Surrogate-model predictions

estimated HSE run on α-quartz silicon dioxide, B-O pair (B_{Si}–O_{i}) (remark: shallow levels aren't counted) finished: (+1/0) charge transition level above the VBM = 1.23 eV
surrogate HSE run on wurtzite aluminum nitride (#186), C-Ga pair (CAl–GaAl) finished: binding energy E_b for neutral pair from neutral constituents (energy released on pairing) = 0.14 eV
ML-r²SCAN run on W (Im-3m), Y migration by the vacancy mechanism, bcc, on W's site, paired with a vacancy of W finished: migration barrier = 2.12 eV
surrogate HSE run on CuAu-I ordered InGaAs2, Fe-Li pair (Fe_{i}–Li_{i}), an ordered alloy finished: binding energy E_b for neutral pair from neutral constituents (energy released on pairing) = 0.11 eV